| compound | method | n-type Schottky barrier height [eV] |
|---|---|---|
| Pt(111) on AlPO4(10−12) (berlinite structure) | ML-r2SCAN+rVV10 with HSE06 band edges | 3.72 |
| film of TiN(001) on LiTaO3(10−10) | ML-r2SCAN+rVV10 with HSE06 band edges | 0.69 |
| film of Cu(001) on CaF2(110) | ML-r2SCAN+rVV10 with HSE06 band edges | 4.24 |
| film of AgMg(110) on corundum-type Ga2O3(11−20) | ML-r2SCAN+rVV10 with HSE06 band edges | 0.33 |
| film of NiAl(110) on La2SiO5(100) | ML-r2SCAN+rVV10 with HSE06 band edges | 2.45 |
| film of Sn(100) on GaPO4(01−12) | ML-r2SCAN+rVV10 with HSE06 band edges | 2.42 |
| film of Os(0001) on AlPO4(10−12) | ML-r2SCAN+rVV10 with HSE06 band edges | 3.07 |
| Fe(110) on CeO2(111) (fluorite structure) | ML-r2SCAN+rVV10 with HSE06 band edges | 0.72 |
| film of Al3Sc(111) on LaScO3(001) | ML-r2SCAN+rVV10 with HSE06 band edges | 1.80 |
| film of Rh(001) on BaWO4(001) | ML-r2SCAN+rVV10 with HSE06 band edges | 2.35 |
| TiN(001) on LaOCl(001) (matlockite structure) | ML-r2SCAN+rVV10 with HSE06 band edges | 0.58 |
| film of NiAl(110) on ZnO(11−20) | ML-r2SCAN+rVV10 with HSE06 band edges | -0.07 |